Estimates for ideal, clean interfaces

NiAl(110) in contact with NaTaO3(120) (orthorhombic perovskite type) was studied in surrogate r²SCAN+rVV10 (remark: this method failed a lab check: a work of adhesion's change between two substrates), where its work of separation equals 0.76 J/m². cubic TiW(100) [bcc (100)] deposited on trigonal TiTe2(0001) was studied in surrogate r²SCAN+rVV10, where its work of separation equals 2.07 J/m². hexagonal TaSi2(0001) deposited on cubic SrPd2(111) was studied in surrogate r²SCAN+rVV10, where its work of separation equals 2.5 J/m². trigonal GaAsO4(01-12) deposited on trigonal GeO2(10-11) was studied in surrogate r²SCAN+rVV10, where its work of separation equals 2.32 J/m².